BaSiSb2 (C2/c) | ML-r²SCAN+rVV10 | hole mass 0.7 m_e
interface of NaSbO3 with La0.5Bi0.5Al0.25Sc0.75O3, pseudomorphic on La0.5Bi0.5ScO3(001) | an ML model of a dielectric-dependent hybrid with spin–orbit coupling (remark: this method failed a lab check) | electron barrier from the first layer into the second 2.2 eV
amorphous Si66Al28Bi6 oxide | ML-r²SCAN (remark: a learned potential made the glass) | static dielectric constant 5.2
As2 Cd1 K4 (R-3m, rhombohedral), K vacancy hopping, path: the easiest | ML-HSE06 on a learned potential's paths | migration barrier 0.3 eV
Sr2B6O11 (Pnnm) | ML-r²SCAN0 | electronic permittivity 2.6
Sr2Nb2O7(010) with a KHoS2(10-14) overlayer | ML-r²SCAN+rVV10 with HSE06 band edges (remark: 4f levels left out) | valence offset (film less substrate) 2.7 eV
non-crystalline SiO2-HfO2-ZrO2-Ta2O5 (30.9 mol% HfO2, 30.9 mol% ZrO2 and 3.1 mol% Ta2O5, balance SiO2) | ML-r²SCAN (remark: a learned potential made the glass) | static dielectric constant 13
interface of Sr0.5Ba0.5ZrO3 with PbSn0.5Zr0.5O3, pseudomorphic on KTaO3(001) | an ML model of a dielectric-dependent hybrid with spin–orbit coupling (remark: this method failed a lab check) | hole barrier from the first layer into the second -1.0 eV
non-crystalline Se52Sb30Ga14Sr4 | ML-r²SCAN+rVV10 (remark: a learned potential made the glass) | formation energy -0.4 eV/atom
Ni2Ge on a diamond(100) substrate | ML-r²SCAN | interface energy 3.9 J/m²
Bi3 Pd1 Rh3 Sr1 Te2 (Cmcm, orthorhombic), one bismuth and one palladium atom with their lattice sites swapped, charge: 0 | ML-r²SCAN | energy to exchange two nearby atoms 1.9 eV
Sr2AgBi4Sb4Au5 (P1) | ML-HSE | predicted band gap 0.0 eV
In0.1875Ga0.8125P/Hg0.0625Zn0.9375Se on Hg0.125Mg0.875S(001) | ML-HSE06 with spin–orbit coupling (remark: this method failed a lab check) | hole barrier from the first layer into the second 0.4 eV
Al3 Ba4 Si1 (Pmm2, orthorhombic) | ML-r²SCAN | shear modulus 14 GPa
B2 Cs1 Nb1 O6 (Pmn21, orthorhombic), Nb-site W | ML-r²SCAN with HSE06 band edges (remark: further charges may be stable) | transition level above valence band (+1/0) 4.0 eV
amorphous SiO2/HfO2 gate stack with 50% Be–50% V oxide dipole layer | ML-r²SCAN (remark: a learned potential made the glass; this method failed a lab check; the HfO2 is largely crystalline) | threshold shift -0.01 V
interface of β-In0.25Al0.75GaO3 with β-Al0.5In0.25Ga1.25O3, pseudomorphic on β-AlGaO3(−201) | an ML model of a dielectric-dependent hybrid with spin–orbit coupling (remark: this method failed a lab check) | hole barrier from the first layer into the second -0.1 eV
IrO2(101) covered by Rh(111) | ML-r²SCAN+rVV10 (remark: this method failed a lab check) | work of separation 2.9 J/m²
AgTeO2(CO3) (Pbcn) | ML-r²SCAN | hole mass 4 m_e
non-crystalline Ge61Sb18As12Bi9 | ML-r²SCAN+rVV10 (remark: a learned potential made the glass) | formation energy 0.2 eV/atom
Ba2 H1 P1 (R-3m, rhombohedral) | ML-HSE | predicted band gap 1.8 eV
amorphous Co62B31Ni7 | ML-r²SCAN (remark: a learned potential made the glass; the modulus is about 15% above a fully relaxed glass's) | Young's modulus 200 GPa
LiTaTe3 (Cc) | ML-r²SCAN+U | shear modulus 10 GPa
Co1 Rh1 Sr2 V4 (Amm2, orthorhombic) | ML-r²SCAN | predicted band gap 0.0 eV